Predictions of a model fitted to DFT (not first-principles results)

When rhombohedral ScRhO3 (R-3, no. 148) is calculated with ML-DFT-r2SCAN, the r2SCAN band gap before spin-orbit correction is 1.80 eV.

When Ce2S3 (P2221) is calculated with ML-r²SCAN+rVV10, the mean phonon frequency is 175 cm⁻¹.

We ran ML-DFT-r2SCAN on cubic La6Ni7Al16 (Fm-3m, no. 225) and found that its zero-point energy is 36.1 meV/atom.

When RuCu2Al3 (F-43m) is calculated with ML-DFT-r2SCAN, the ρλ is 12.3 ×10⁻¹⁶ Ω m².

When monoclinic SrNp(SbO4)2 (C2/c, no. 15) is calculated with ML-DFT-r2SCAN, the electron effective mass mn* (density of states) is 2.00 m_0.

We ran ML-DFT-r2SCAN on rhombohedral K2Pd(IO3)6 (R-3, no. 148) and found that its V/N is 15.5 Å3/atom.

We ran ML-DFT-r2SCAN on NaSrHfP2O10 (C2/m) (at 300 K) and found that its percentage contribution of tunneling to thermal conductivity is 24.8.

We ran ML-DFT-r2SCAN on tetragonal BeMnN2 (P4/nmm, no. 129) and found that its mass per unit volume is 4.57 g/cm³.

We ran ML-r²SCAN+rVV10 on B2 TiTc(110)/β′-TaRu(101) and found that its contact potential difference Φ(TiTc) − Φ(TaRu) is -0.09 eV.

We ran ML-DFT-r2SCAN on tetragonal Ca8Th3InPd9 (I4/mmm, no. 139) and found that its absorptive part ε2 of the complex permittivity for 633 nm light is 11.7.

When tetragonal TaCu4Al5 (P4/mmm, no. 123) is calculated with ML-DFT-r2SCAN, the DOS at the Fermi level is 0.239 per eV per atom.

We ran ML-r²SCAN+SOC on monoclinic TlRhCl6 (C2, no. 5) and found that its r²SCAN bandgap including SOC is 1.70 eV.